Estimates, from a fitted model

# ML-estimated volume per atom [Å³]; ML-estimated θ_D [K]; ML-estimated compression modulus [GPa]; ML-estimated thermal conductivity [W/(m K)]
CeRh3Si: 16.26, 279, 150, 3.82
SrCs4Sb2: 47.0, 114, 14.1, 0.451
Zr2S3WO13: 14.24, 329, 40.7, 2.43
PdRb2I4: 45.3, 106, 10.0, 0.80
BIH4NO4F: 11.68, 239, 15.3, 1.02
MnCs2Cl6: 29.1, 142, 11.2, 0.73
IrInZr: 18.97, 249, 156, 9.2
P3Al2N: 15.43, 548, 101, 7.4